# Predictions of a model fitted to DFT for materials that may not exist

Compound  Space group  Functional  Incompressibility [GPa]
tetragonal Mn3BeSi4  P4/mmm, tetragonal  ML-GGA-PBEsol  222
tetragonal Sc4Rh3Pd  P4/mmm, tetragonal  ML-r²SCAN  143
orthorhombic Mg3ReNiH8  Immm, orthorhombic  ML-r²SCAN  77
trigonal DyUFe3C2N3  P-3, trigonal  ML-r²SCAN  168
rhombohedral SrCaY2Ga4  R3c, rhombohedral  ML-r²SCAN  49.2
Pt5TlSn  P4/mmm  ML-r²SCAN  181
cubic Ni4Co4RhS8  F-43m, cubic  ML-r²SCAN  109
rhombohedral Mg3ZnSc8Se16  R3m, rhombohedral  ML-r²SCAN  62